tetragonal N1 Ni5 Sn1 (#123)
functional: ML-r2SCAN
ħω_p: 3.3 eV